Estimates from a network trained on simulations for materials that may not exist (not calculations):

crystal; space group; system; theory; remark; result
Fe3Co2Rh; P4/mmm, #123; -; ML-DFT (r2SCAN); -; lowest plasmon energy ħω_pl 10 eV
amorphous As51S35Se14; -; -; ML-r2SCAN+rVV10; a learned potential made the glass; mean number of nearest neighbours 3
PuAsO4; C2/c, #15; -; ML-DFT (r2SCAN); -; saturation magnetization 0.52 T
hcp Os(0001) on cubic ZnS(111)A, fit 2; -; -; ML-r2SCAN+rVV10; -; smallest cross-interface atomic separation 2.3 Å
Y2Ag3; Cmce, #64; -; ML-DFT (r2SCAN); -; unscreened Drude plasma energy 3.3 eV
K9Al6CdSiP11; I-42d; at 300 K; ML-DFT (r2SCAN); -; cutoff frequency for 50% of the phonon heat transport 39 cm^-1
CaSr2Al; P4/mmm, #123; -; ML-DFT (r2SCAN); -; imaginary dielectric function ε2 (interband only) at 1 eV 26
YFeTe4; P2/m; -; ML-r2SCAN+rVV10; -; transport spin polarization 21 %
ZnCo2O4; Fd-3m; -; ML-r2SCAN + SOC; -; conduction-band spin-splitting coefficient α 0.000 eV Å
LaBiZn2; Pnma; -; ML-DFT (r2SCAN); -; −ε1/ε2 at 633 nm 0.0
Ag2HgGeTeS3; Cm, #8; -; ML-DFT (r2SCAN); -; ionic dielectric constant 7
RbAcTiS4; P21/m, #11; -; ML-r2SCAN+rVV10; -; hole mass parallel to the c-axis 3 mₑ
Gd2O2(PbO3); Cmcm, #63; -; ML-DFT (r2SCAN); -; ionic dielectric constant 10
O20H26N4; P-1, #2; -; ML-r2SCAN+rVV10; -; S-wave velocity VS 2.2 km s⁻¹
MgFeSb; R-3m, #166; -; ML-DFT (r2SCAN); -; estimated E_gap with SO coupling 0.0 eV
ZrCu2Be3; P6/mmm, #191; -; ML-DFT (r2SCAN); -; universal elastic anisotropy index 0.06